Estimates, from a fitted model

For each compound: ML-estimated atomic volume Ω [Å³ per atom]; ML-estimated Debye θ [K]; ML-estimated formation enthalpy [eV per atom]
InRuAs (indium ruthenium arsenide) | 17.88, 283, -0.27
CsSnSe3 | 34.7, 127, -0.80
YNi2Ge2 (yttrium nickel germanide) | 16.02, 349, -0.70
SmCuW2S8 | 21.4, 236, -0.91
Ca0.85Sr0.15Ti2O4 (calcium strontium titanium oxide) | 10.92, 654, -3.30
SrSc2CuO5 (strontium scandium copper oxide) (Pnma, #62) | 12.02, 519, -3.07
AlMoO3 (aluminum molybdenum oxide) | 9.91, 640, -2.63
Ho3HgPt5 | 19.16, 231, -1.01
Na5TaO5 (sodium tantalum oxide) | 14.02, 398, -2.28
Rb3FeSi5H2O14 (Cc, #9) | 14.27, 390, -2.58
LaCCl | 22.0, 244, -1.54
Cu2SbH4ZrS3N | 15.19, 280, -0.54
SrZn2P0.8As1.2 | 21.7, 329, -0.80
Ba-Pt compound Ba3Pt13 | 19.29, 240, -0.48
Sc2CO5 (Pnma, #62) | 11.10, 588, -3.07
RbAlVHO5 | 13.19, 414, -2.48
LiBaAsGe2O6 | 14.94, 350, -2.14
Sc8FeBi4S19 (scandium iron bismuth sulfide) | 21.7, 290, -1.48
Eu6Zr25S27 | 20.1, 330, -1.84
Ba2Ca3TaAl2N7 | 15.60, 405, -1.31
Zr0.94Sc0.06O2 | 11.43, 576, -3.80
Ba0.1Zr0.9O2 (barium zirconium oxide) | 12.37, 530, -3.77
Rh-Hg compound RhHg3 | 20.2, 138, -0.06
LaMg2Al9O17 | 9.80, 773, -3.49
CaGePd | 20.0, 282, -0.80
La5AgRu2S5O7 | 17.10, 314, -2.46
Gd2Te3WO12 | 14.09, 300, -2.19
K2Sr2Se3O12 | 15.81, 294, -1.81
CeNi5Sb (cerium nickel antimonide) | 14.80, 316, -0.42
O7P2TiTl | 14.08, 388, -2.54
LiCu4S3 (lithium copper sulfide) | 15.43, 273, -0.48
CsCe2Na3Te5 (cesium cerium sodium telluride) | 36.7, 153, -1.44